ML estimates for real and hypothetical materials (not simulated directly):

orthorhombic ZnTiN2 (Pna21), Pt_Ti / ML-r²SCAN, against HSE06's band edges / depth ΔE of the deepest defect level from the closer of E_c and E_v 1.55 eV
olivine-type Er2ZnS4, Sr_Er / ML-r²SCAN, against HSE06's band edges (remark: 4f levels left out) / depth ΔE of the deepest defect level from the closer of E_c and E_v 0.416 eV
triclinic Sb16Se21S3 (P-1), H_i / ML-r²SCAN+rVV10, against HSE06's band edges / depth ΔE of the deepest defect level from the closer of E_c and E_v 0.433 eV
orthorhombic SbAsSeS2 (Pnma), Sn_Sb / ML-r²SCAN+rVV10, against HSE06's band edges / depth ΔE of the deepest defect level from the closer of E_c and E_v 0.442 eV
monoclinic Ag2Ga2Se3S (C2), F_i / ML-r²SCAN, against HSE06's band edges / depth ΔE of the deepest defect level from the closer of E_c and E_v 0.378 eV
monoclinic YAu3S3 (C2/c), Y_Au / ML-r²SCAN+rVV10, against HSE06's band edges / depth ΔE of the deepest defect level from the closer of E_c and E_v 0.73 eV
rhombohedral Sn2O3 (R-3), Fe_i / ML-r²SCAN+rVV10, against HSE06's band edges / depth ΔE of the deepest defect level from the closer of E_c and E_v 1.49 eV
tetragonal In7AsP6 (I-4m2), H_i / ML-r²SCAN+rVV10, against HSE06's band edges / depth ΔE of the deepest defect level from the closer of E_c and E_v 0.211 eV
orthorhombic Zn2AlO2N (Cmc21), Y_Al / ML-r²SCAN, against HSE06's band edges / depth ΔE of the deepest defect level from the closer of E_c and E_v 0.53 eV
La3Sb5O12 (I-43m), Ni on Sb's site / ML-r²SCAN, against HSE06's band edges / depth ΔE of the deepest defect level from the closer of E_c and E_v 1.46 eV
triclinic Cd3B7N7Te3 (P-1), H_i / ML-r²SCAN+rVV10, against HSE06's band edges / depth ΔE of the deepest defect level from the closer of E_c and E_v 0.492 eV
As4S4 (P21/c), Pt on As's site / ML-r²SCAN+rVV10, against HSE06's band edges / depth ΔE of the deepest defect level from the closer of E_c and E_v 0.97 eV
hexagonal Sr3Te2O9 (P63/mmc), Bi_Te / ML-r²SCAN, against HSE06's band edges / depth ΔE of the deepest defect level from the closer of E_c and E_v 1.44 eV
monoclinic KUVO6 (P21/c), Br_O / ML-r²SCAN, against HSE06's band edges / depth ΔE of the deepest defect level from the closer of E_c and E_v 1.30 eV
triclinic Ca5Ge3O11 (P-1), Rh_Ge / ML-r²SCAN, against HSE06's band edges / depth ΔE of the deepest defect level from the closer of E_c and E_v 2.21 eV
tetragonal BeCdSi2As4 (I-4), In_Cd / ML-r²SCAN, against HSE06's band edges / depth ΔE of the deepest defect level from the closer of E_c and E_v 0.251 eV
In3GaO6 (R-3), interstitial H / ML-r²SCAN, against HSE06's band edges / depth ΔE of the deepest defect level from the closer of E_c and E_v 0.215 eV
orthorhombic CaF2, Ga_i / ML-r²SCAN, against HSE06's band edges / depth ΔE of the deepest defect level from the closer of E_c and E_v 4.04 eV
orthorhombic Cd4OS3 (Pmn21), Si_S / ML-r²SCAN, against HSE06's band edges / depth ΔE of the deepest defect level from the closer of E_c and E_v 0.63 eV
tetragonal YOF (P4/nmm), C_O / ML-r²SCAN, against HSE06's band edges / depth ΔE of the deepest defect level from the closer of E_c and E_v 3.32 eV
orthorhombic CuGaTeSe (I212121), As_Se / ML-r²SCAN+rVV10, against HSE06's band edges / depth ΔE of the deepest defect level from the closer of E_c and E_v 0.201 eV
tetragonal NaB3 (P4/mbm), Pd_Na / ML-r²SCAN, against HSE06's band edges / depth ΔE of the deepest defect level from the closer of E_c and E_v 0.50 eV
orthorhombic ZnHgSe2 (Pna21), As_Se / ML-r²SCAN+rVV10, against HSE06's band edges / depth ΔE of the deepest defect level from the closer of E_c and E_v 0.330 eV
CaMoO4 (P2/c), interstitial Pd / ML-r²SCAN, against HSE06's band edges / depth ΔE of the deepest defect level from the closer of E_c and E_v 1.82 eV
orthorhombic NdTeCl (Pmmn), H_i / ML-r²SCAN+rVV10, against HSE06's band edges (remark: 4f levels left out) / depth ΔE of the deepest defect level from the closer of E_c and E_v 0.69 eV
orthorhombic InS (Pnnm), Mn_In / ML-r²SCAN, against HSE06's band edges / depth ΔE of the deepest defect level from the closer of E_c and E_v 0.92 eV
monoclinic Tl6Cd2Br3Cl7 (Pm), Te_Cl / ML-r²SCAN+rVV10, against HSE06's band edges / depth ΔE of the deepest defect level from the closer of E_c and E_v 1.05 eV
monoclinic Sb2S3 (P21/c), P_S / ML-r²SCAN+rVV10, against HSE06's band edges / depth ΔE of the deepest defect level from the closer of E_c and E_v 1.03 eV
Mg2C3 (Pnnm), interstitial Zn / ML-r²SCAN, against HSE06's band edges / depth ΔE of the deepest defect level from the closer of E_c and E_v 1.03 eV
monoclinic Be2GaSnSiN5 (Cc), Co_Si / ML-r²SCAN, against HSE06's band edges / depth ΔE of the deepest defect level from the closer of E_c and E_v 1.66 eV
monoclinic K2Nb3Cl9 (C2/m), Ga_i / ML-r²SCAN+rVV10, against HSE06's band edges / depth ΔE of the deepest defect level from the closer of E_c and E_v 0.62 eV
monoclinic GeSeS (P21/c), Sb_Se / ML-r²SCAN+rVV10, against HSE06's band edges / depth ΔE of the deepest defect level from the closer of E_c and E_v 1.10 eV